Surrogate-model predictions

ML-HSE06 run on Hf0.5Zr0.5O2 in hafnia's polar orthorhombic form, with Hf and Zr in alternate (001) planes, Cu_i interstitial beside Na replacing a Hf atom finished: binding energy for Na_Hf(0) + Cu_i(+2) → Na_Hf–Cu_i(+2) = 0.83 eV
estimated HSE06 run on monoclinic HfO2 [P21/c], F on O's site next to interstitial C (remark: shallow levels aren't counted) finished: ε(-2/-3) referenced to the valence band edge = 5.32 eV
ML-predicted HSE06 run on α-Al2O3, selenium replacing an oxygen atom next to interstitial hydrogen (remark: shallow levels aren't counted) finished: transition level above valence band (+1/-1) = 5.65 eV
ML-predicted HSE06 run on zinc-blende InP, O_P substitution next to an In vacancy (remark: shallow levels aren't counted) finished: ε(-1/-2) above the valence band maximum = 0.76 eV
ML-predicted HSE06 run on 4H-SiC [P63mc], Ga at a Si site next to In at a Si site (remark: shallow levels aren't counted) finished: 0/-1 level, VBM-referenced = 0.37 eV
surrogate HSE06 run on wurtzite AlN [P63mc], complex of silicon in place of one nitrogen atom and a vacant aluminum site (remark: shallow levels aren't counted) finished: +4/+3 thermodynamic level (from VBM) = 1.21 eV
ML-predicted HSE06 run on rutile TiO2 [P42/mnm], missing Ti atom beside a Ca_Ti substitution finished: binding energy of the 0 complex = 0.99 eV
ML-estimated HSE06 run on beta-Ga2O3 [C2/m], oxygen vacancy next to an extra, interstitial cobalt atom finished: binding energy (positive if they attract) (between neutral defects) = 0.36 eV
surrogate HSE06 run on monoclinic ZrO2, Ga occupying one Zr site next to interstitial Ni finished: stabilization energy of the pair in Ga_Zr(-1) + Ni_i(-2) → Ga_Zr–Ni_i(-3) = 0.66 eV
ML-HSE06 run on germanium, Si(i) in the 0 charge state finished: migration enthalpy = 0.69 eV
ML-predicted r2SCAN run on ZnSe [F-43m], interstitial Lu diffusion, zinc-blende, charge +3 finished: migration barrier = 1.34 eV
estimated r2SCAN run on CdTe, interstitial Ar atoms, q = 0, zinc-blende finished: migration barrier = 0.84 eV
ML-estimated HSE06 run on quartz-type GeO2, In at a site normally held by Ge in the first coordination shell of the O monovacancy (remark: shallow levels aren't counted) finished: +1/-1 thermodynamic level (from VBM) = 3.33 eV
estimated HSE06 run on wurtzite GaN, P_N + V_N complex, q = -1 finished: hopping barrier for long-range diffusion = 4.4 eV
surrogate HSE06 run on β-Si3N4, Mn_Si substitution paired with a P atom occupying a Si site finished: binding energy, neutral complex from neutral partners = 3.6 eV
ML-HSE06 run on rhombohedral LaAlO3 [R-3c], fluorine atom occupying an oxygen site paired with an extra, interstitial chromium atom finished: binding energy evaluated at the conduction band's bottom = 0.48 eV
ML-predicted HSE06 run on diamond cubic Si [Fd-3m, no. 227], defect pair of Pt on a lattice site and vanadium at an interstitial site finished: binding energy (positive = bound) for (Pt(Si)-vanadium(i))[-1] formed from Pt(Si)[-1] + vanadium(i)[0] = 1.54 eV
ML-HSE06 run on cubic GaAs, Li on Ga's site next to interstitial H finished: binding energy with the Fermi level at the valence band's top = 1.02 eV
ML-HSE06 run on molybdenite (MoS2) [P63/mmc], substitutional C on the S site paired with interstitial Mn at nearest-neighbour distance finished: binding energy (positive if they attract) (between neutral defects) = 2.82 eV
surrogate HSE06 run on zinc-blende BAs, complex of Ga substituting for B and a Mg atom occupying a B site finished: binding energy of the complex formed via Ga_B(0) + Mg_B(-1) → Ga_B–Mg_B(-1) = -0.11 eV
surrogate HSE06 run on MgO [Fm-3m], interstitial Cu diffusion, rock-salt, charge -1 finished: migration enthalpy = 0.8 eV
ML-HSE06 run on 2H-WS2 [P63/mmc], nearest-neighbor pair of lanthanum on the tungsten site and silver at a tungsten site (remark: shallow levels aren't counted) finished: ε(-1/-2) above the valence band maximum = 0.83 eV
estimated r2SCAN run on CaF2 [Fm-3m], Ca-site Sn with an adjacent Ca vacancy, q = 0, fluorite-type finished: energy barrier for diffusion (excluding formation) = 2.4 eV
ML-predicted HSE06 run on bixbyite In2O3, Fe_In-Sc_In pair (remark: shallow levels aren't counted) finished: thermodynamic +1/0 level above the valence band = 0.63 eV
ML-predicted HSE06 run on α-quartz SiO2, sulfur replacing an oxygen atom paired with scandium at a silicon site (remark: shallow levels aren't counted) finished: 0/-1 level, VBM-referenced = 3.24 eV
surrogate HSE06 run on Si2N2O [Cmc21], complex of Ga substituting for Si and the F-on-O substitution at nearest-neighbour separation finished: binding energy (positive if they attract) (F_O(-1) + Ga_Si(-1) → F_O–Ga_Si(-2)) = -0.29 eV
ML-estimated HSE06 run on GaP [F-43m], substitutional Si on the Ga sublattice diffusing with a Ga vacancy in charge state -2, zinc-blende finished: diffusion barrier = 2.6 eV
ML-predicted HSE06 run on GaSb, +1 state of the interstitial Br atom, zinc-blende finished: diffusion barrier = 1.11 eV
estimated HSE06 run on diamond (C), Zn_C-C_i complex finished: neutral-state association energy = 4.73 eV
ML-HSE06 run on crystalline InGaZnO4, with Ga and Zn ordered in rows, complex of a Mg atom occupying a Zn site and Sr at an In site finished: binding energy with pair and constituents neutral = -0.01 eV
estimated HSE06 run on rutile SnO2, Ti substituting for Sn immediately neighbouring the Ni_i defect (remark: shallow levels aren't counted) finished: transition level above valence band (+3/+2) = 0.06 eV